Estimated by a model fitted to DFT

When Hf diffusing interstitially in Ge (doubly positive) is calculated with ML-r²SCAN, the migration barrier is 1.46 eV. We ran estimated r²SCAN on V_{Mg}-mediated Fe_{Mg} diffusion in MgO (singly positive) and found that its migration barrier is 2.74 eV. We ran ML-estimated HSE06 on Be diffusing interstitially in Si (net charge 0) and found that its migration barrier is 0.66 eV. When N diffusing interstitially in polar orthorhombic HfO₂ (triply negative) is calculated with surrogate r²SCAN, the migration barrier is 1.28 eV. When La diffusing interstitially in ZnTe (triply positive) is calculated with ML-predicted HSE06, the migration barrier is 1.31 eV. When C diffusing interstitially in α-quartz GeO₂ (net charge 0) is calculated with ML-r²SCAN, the migration barrier is 2.38 eV. We ran ML-r²SCAN on Co diffusing interstitially in bixbyite Y₂O₃ (doubly positive) and found that its migration barrier is 1.07 eV. We ran ML-predicted r²SCAN on Mn diffusing interstitially in monoclinic ZrO₂ (net charge 0) and found that its migration barrier is 2.52 eV. When Re diffusing interstitially in corundum Al₂O₃ (singly positive) is calculated with surrogate r²SCAN, the migration barrier is 3.49 eV. When P diffusing interstitially in 3C-SiC (net charge 0) is calculated with ML-estimated r²SCAN, the migration barrier is 1.58 eV. When Si migration by the interstitial mechanism in LiTaO3 (R3c) (rhombohedral, charge +4) is calculated with ML-HSE06, the migration barrier is 2.48 eV. We ran ML-estimated r²SCAN on Ru diffusing interstitially in bulk 2H-MoS₂ (net charge +4) and found that its migration barrier is 1.44 eV. We ran ML-r²SCAN on Fe diffusing interstitially in ordered zinc-blende Si₀.₅Ge₀.₅ (doubly positive) and found that its migration barrier is 0.66 eV. When P diffusing interstitially in wurtzite BeO (singly positive) is calculated with estimated r²SCAN, the migration barrier is 1.55 eV. We ran estimated HSE06 on Ge diffusing interstitially in GaP (doubly positive) and found that its migration barrier is 1.43 eV. When Pt migration by the vacancy mechanism in TiC (Fm-3m) (rock-salt, on Ti's site, paired with a vacancy of Ti) is calculated with surrogate r²SCAN, the migration barrier is 5.14 eV. When V_{Pt}-mediated Ga_{Pt} diffusion in Pt is calculated with ML-predicted r²SCAN, the migration barrier is 1.19 eV. When La migration by the interstitial mechanism in CaF2 (Fm-3m) (fluorite-type, charge +3) is calculated with ML-r²SCAN, the migration barrier is 3.03 eV. When Se migration by the interstitial mechanism in In2O3 (Ia-3) (bixbyite, charge -2) is calculated with ML-predicted r²SCAN, the migration barrier is 1.86 eV. When Ag diffusing interstitially in hexagonal La₂O₃ (doubly positive) is calculated with estimated HSE06, the migration barrier is 1.01 eV. We ran ML-estimated r²SCAN on Ga diffusing interstitially in orthorhombic YF₃ (triply positive) and found that its migration barrier is 1.66 eV. We ran ML-r²SCAN on V_{N}-mediated Mg_{N} diffusion in WC-type TaN and found that its migration barrier is 4.65 eV. When Pt diffusing interstitially in GaSb (net charge 0) is calculated with surrogate HSE06, the migration barrier is 0.5 eV. We ran ML-predicted r²SCAN on In migration by the interstitial mechanism in LaAlO3 (R-3c) (rhombohedral, charge +3) and found that its migration barrier is 1.22 eV. We ran ML-r²SCAN on Au diffusing interstitially in zinc-blende BAs (singly positive) and found that its migration barrier is 1.15 eV. We ran ML-predicted r²SCAN on In diffusing interstitially in cuprite Cu₂O (singly positive) and found that its migration barrier is 0.32 eV. We ran estimated r²SCAN on V_{Mo}-mediated Li_{Mo} diffusion in Mo and found that its migration barrier is 1.29 eV. When Ta diffusing interstitially in zinc-blende ZnS (triply positive) is calculated with ML-predicted HSE06, the migration barrier is 1.28 eV. When Mn migration by the vacancy mechanism in GaN (P63mc) (wurtzite, on Ga's site, paired with a vacancy of Ga, charge +1) is calculated with estimated r²SCAN, the migration barrier is 2.7 eV. When Ni migration by the interstitial mechanism in Y3Al5O12 (Ia-3d) (garnet, charge +1) is calculated with surrogate r²SCAN, the migration barrier is 0.61 eV. When vanadium diffusing interstitially in zircon-type ZrSiO₄ (doubly positive) is calculated with ML-estimated HSE06, the migration barrier is 0.92 eV. When P diffusing interstitially in bulk 2H-WSe₂ (singly negative) is calculated with ML-estimated HSE06, the migration barrier is 1.16 eV.